Task: estimate the ML-r2SCAN result for Li2CaYSe4O12 (space group C2/c).
Answer: m*_h,∥c 6.9 m_0

Q: What does ML-r2SCAN give for Ba2Ag2TeSF2 (space group P4mm)?
A: The optical anisotropy Δn is 0.267.

Q: What does ML-r2SCAN give for Ta2Mn8Ga3Ir3W2C6 (space group P-62m)?
A: The theoretical density is 11.6 g/cm3.

Q: What does ML-r2SCAN give for the (130) face of AgSiO(AsO4) (space group C2/c)?
A: The half the trace of the surface stress tensor (tensile positive) is 1.17 N/m.